Task: estimate the ML-r2SCAN+rVV10 result for Nd6TbS8 [Fm-3m, #225].
Answer: energy of formation -2.4 eV/atom